# Output of a DFT surrogate for real and hypothetical materials

With ML-r2SCAN with spin–orbit coupling, we obtain for La2Te3 in P-31c a conduction band spin splitting parameter αc of 0.0000 eV Å.

Calculations on CaGa2SiO6 in C2/c with ML-r2SCAN with spin–orbit coupling yield a conduction band spin splitting parameter αc of 0.0000 eV Å.

With ML-r2SCAN with spin–orbit coupling, we obtain for K2CoWO6 in Fm-3m a conduction band spin splitting parameter αc of 0.0000 eV Å.

With ML-r2SCAN with spin–orbit coupling, we obtain for Cu2S4ICl in P21/c, #14 a conduction band spin splitting parameter αc of 0.0000 eV Å.

With ML-r2SCAN with spin–orbit coupling, we obtain for CdBrF in R-3m, #166 a conduction band spin splitting parameter αc of 0.0000 eV Å.

Calculations on TlPd2S3 in R-3m, #166 with ML-r2SCAN with spin–orbit coupling yield a conduction band spin splitting parameter αc of 0.0000 eV Å.

With ML-r2SCAN with spin–orbit coupling, we obtain for Sr5Cd2As4O2 in C2/m, #12 a conduction band spin splitting parameter αc of 0.0000 eV Å.

Calculations on RbBe2(AlO3)F2 in R-3c, #167 with ML-r2SCAN with spin–orbit coupling yield a conduction band spin splitting parameter αc of 0.0000 eV Å.

With ML-r2SCAN with spin–orbit coupling, we obtain for LuAM (LuAM) a conduction band spin splitting parameter αc of 0.0000 eV Å.

With ML-r2SCAN with spin–orbit coupling, we obtain for Fr2KAsF6 in Fm-3m, #225 a conduction band spin splitting parameter αc of 0.0000 eV Å.

Calculations on BaSrCe2O6 in P21/m with ML-r2SCAN with spin–orbit coupling yield a conduction band spin splitting parameter αc of 0.0000 eV Å.

With ML-r2SCAN with spin–orbit coupling, we obtain for Ba2PdSn2O8 in C2/m, #12 a conduction band spin splitting parameter αc of 0.0000 eV Å.

With ML-r2SCAN with spin–orbit coupling, we obtain for MgPtF6 in R-3, #148 a conduction band spin splitting parameter αc of 0.0000 eV Å.

With ML-r2SCAN with spin–orbit coupling, we obtain for Ca2Pt3O8 in C2/m a conduction band spin splitting parameter αc of 0.0000 eV Å.

With ML-r2SCAN with spin–orbit coupling, we obtain for Zn2PbO4 in Imma, #74 a conduction band spin splitting parameter αc of 0.0000 eV Å.

Calculations on Tl2SnTeSe2 in C2/m, #12 with ML-r2SCAN with spin–orbit coupling yield a conduction band spin splitting parameter αc of 0.0000 eV Å.

With ML-r2SCAN with spin–orbit coupling, we obtain for Na3Al3ZrSe8 in R-3m, #166 a conduction band spin splitting parameter αc of 0.0000 eV Å.

Calculations on Rb2CuAu3I8 in C2/c with ML-r2SCAN with spin–orbit coupling yield a conduction band spin splitting parameter αc of 0.0000 eV Å.

With ML-r2SCAN with spin–orbit coupling, we obtain for Ag2Mg3Te4 in P-43m, #215 a conduction band spin splitting parameter αc of 0.0775 eV Å.

With ML-r2SCAN with spin–orbit coupling, we obtain for KMg3(HPO4)2(PO4) in C2/c, #15 a conduction band spin splitting parameter αc of 0.0000 eV Å.

Calculations on rhodium orthophosphate (RhPO4) in Imma, #74 with ML-r2SCAN with spin–orbit coupling yield a conduction band spin splitting parameter αc of 0.0000 eV Å.

Calculations on Rb2HgSnBr6 in R-3, #148 with ML-r2SCAN with spin–orbit coupling yield a conduction band spin splitting parameter αc of 0.0000 eV Å.

With ML-r2SCAN with spin–orbit coupling, we obtain for Ca2O(SO4) in C2/m, #12 a conduction band spin splitting parameter αc of 0.0000 eV Å.

Calculations on RbInO in C2/m, #12 with ML-r2SCAN with spin–orbit coupling yield a conduction band spin splitting parameter αc of 0.0000 eV Å.

Calculations on C10H8O6Li in C2/c, #15 with ML-r2SCAN with spin–orbit coupling yield a conduction band spin splitting parameter αc of 0.0000 eV Å.

Calculations on CoTcBr4 in C2/c, #15 with ML-r2SCAN with spin–orbit coupling yield a conduction band spin splitting parameter αc of 0.0000 eV Å.

Calculations on Se16H11NO in P-1, #2 with ML-r2SCAN with spin–orbit coupling yield a conduction band spin splitting parameter αc of 0.0000 eV Å.

With ML-r2SCAN with spin–orbit coupling, we obtain for Ga35CrN36 in Cm, #8 a conduction band spin splitting parameter αc of 0.0532 eV Å.

With ML-r2SCAN with spin–orbit coupling, we obtain for C8H8P2Ir2O14U in P-1, #2 a conduction band spin splitting parameter αc of 0.0000 eV Å.

Calculations on SrYAgO3 in Pna21 with ML-r2SCAN with spin–orbit coupling yield a conduction band spin splitting parameter αc of 0.0656 eV Å.

Calculations on Bi2SnS4 in Cmcm, #63 with ML-r2SCAN with spin–orbit coupling yield a conduction band spin splitting parameter αc of 0.0000 eV Å.

With ML-r2SCAN with spin–orbit coupling, we obtain for BaSrCa2Mg2Te6 in C2/c, #15 a conduction band spin splitting parameter αc of 0.0000 eV Å.